Surrogate-model predictions

ML-estimated r²SCAN+rVV10 predicts that hexagonal dihafnium sulfide (0001) on top of tetragonal dicobalt boride (101) has an interface separation energy of 4.95 J m-2.
ML-estimated r²SCAN+rVV10 gives cubic scandium dodecaboride (111) on top of hexagonal SrPd₅(112̄1) an interface separation energy of 3.57 J m-2.
ML-estimated r²SCAN+rVV10 gives cubic titanium nitride (100) on top of cubic Pd₃Sn(100) an interface separation energy of 2.28 J m-2.
ML-estimated r²SCAN+rVV10 gives R-3m KLaO2(10-14) on Pnma CaTiO3(010) an interface separation energy of 2.52 J m-2.
ML-estimated r²SCAN+rVV10 gives cubic gallium nitride (100) on top of cubic aluminum antimonide (110) an interface separation energy of 2.8 J m-2.
ML-estimated r²SCAN+rVV10 gives cubic zinc sulfide (110) on top of orthorhombic La₂TiO₅(001) an interface separation energy of 1.34 J m-2.
ML-estimated r²SCAN+rVV10 predicts that cubic gallium arsenide (110) on top of orthorhombic ZrGeTe₄(010) has an interface separation energy of 0.34 J m-2.
ML-estimated r²SCAN+rVV10 predicts that cubic holmium monotelluride (100) on top of cubic thorium(110) has an interface separation energy of 1.4 J m-2.
ML-estimated r²SCAN+rVV10 gives orthorhombic Ru₂Si(001) on top of tetragonal tantalum arsenide (101) an interface separation energy of 3.87 J m-2.
ML-estimated r²SCAN+rVV10 predicts that hexagonal Ti₂AlC(0001) on top of tetragonal magnesium silicon arsenide (100) (remark: this method failed a lab check: work of separation) has an interface separation energy of 3.47 J m-2.
ML-estimated r²SCAN+rVV10 gives rhombohedral RbLaS₂(0001) on top of hexagonal indium nitride (0001)A an interface separation energy of 0.28 J m-2.
ML-estimated r²SCAN+rVV10 predicts that Pm-3m SrMg(111) on R-3c Ga2O3(0001) (remark: this method failed a lab check: work of separation) has an interface separation energy of 2.38 J m-2.
ML-estimated r²SCAN+rVV10 gives orthorhombic tantalum(V) nitride (001) on top of cubic calcium sulfide (100) an interface separation energy of 1.12 J m-2.
ML-estimated r²SCAN+rVV10 predicts that cubic hafnium oxide (110) on top of trigonal thulium oxysulfide (0001) has an interface separation energy of 1.89 J m-2.
ML-estimated r²SCAN+rVV10 gives hexagonal tungsten carbide (101̄1) on top of cubic Co₂FeAl(110) an interface separation energy of 4.15 J m-2.
ML-estimated r²SCAN+rVV10 predicts that orthorhombic Y₃Ge₄(001) on top of tantalum nitride (101̄1) [P6̄m2] has an interface separation energy of 3.21 J m-2.
ML-estimated r²SCAN+rVV10 gives In(101) on Y-ended YB2(11−21) (aluminium diboride structure) (remark: this method has passed no lab check, and failed one on pairs that react) a work of interfacial separation per unit area of 1.82 J m-2.
ML-estimated r²SCAN+rVV10 predicts that Pmmn CuTe(001) on I-42d CuGaS2(110) (remark: this method failed a lab check: work of separation) has an interface separation energy of 0.23 J m-2.
ML-estimated r²SCAN+rVV10 predicts that cubic V₃Sb(111) on top of orthorhombic gallium(001) has an interface separation energy of 3.21 J m-2.
ML-estimated r²SCAN+rVV10 gives orthorhombic vanadium monoboride (010) on top of orthorhombic Ru₅Si₃(010) an interface separation energy of 5 J m-2.
ML-estimated r²SCAN+rVV10 predicts that tetragonal TiGa₃(101) on top of trigonal praseodymium(III) oxide (0001) (remark: this method failed a lab check: work of separation) has an interface separation energy of 1.39 J m-2.
ML-estimated r²SCAN+rVV10 gives In(101) on NaTaO3(120) (orthorhombic perovskite structure) (remark: this method failed a lab check: a work of adhesion's change between two substrates) a work of interfacial separation per unit area of 0.45 J m-2.
ML-estimated r²SCAN+rVV10 predicts that orthorhombic dimolybdenum carbide (010) on top of rhombohedral HgIn(011̄2) has an interface separation energy of 2.37 J m-2.
ML-estimated r²SCAN+rVV10 predicts that P4/mbm Hf3Si2(100) on Pbcn W2C(101) has an interface separation energy of 4.72 J m-2.
ML-estimated r²SCAN+rVV10 gives cubic TaIr₃(111) on top of hexagonal Ta₃AlC₂(0001) an interface separation energy of 5.9 J m-2.
ML-estimated r²SCAN+rVV10 gives rhombohedral Zr₃O(101̄1) on top of hexagonal Zr₅Al₃C(101̄1) an interface separation energy of 3.19 J m-2.
ML-estimated r²SCAN+rVV10 predicts that cubic zirconium carbide (100) on top of tetragonal lanthanum oxybromide (001) (remark: this method failed a lab check: work of separation) has an interface separation energy of 0.35 J m-2.
ML-estimated r²SCAN+rVV10 gives orthorhombic Zr₃AlN(021) on top of cubic cesium chloride (110) (remark: this method failed a lab check: work of separation) an interface separation energy of 0.69 J m-2.
ML-estimated r²SCAN+rVV10 predicts that cubic thorium mononitride (100) on top of hexagonal SrCuAs(101̄0) (remark: this method failed a lab check: work of separation) has an interface separation energy of 1.41 J m-2.
ML-estimated r²SCAN+rVV10 gives cubic ErMg(111) on top of hexagonal Ti₂GaN(101̄1) an interface separation energy of 2.68 J m-2.
ML-estimated r²SCAN+rVV10 gives hexagonal YCo₅(101̄0) on top of cubic nickel(100) an interface separation energy of 3.79 J m-2.
ML-estimated r²SCAN+rVV10 predicts that tantalum nitride (101̄0) [P6̄m2] on top of rhombohedral calcium stannate (011̄2) (remark: this method failed a lab check: work of separation) has an interface separation energy of 1.56 J m-2.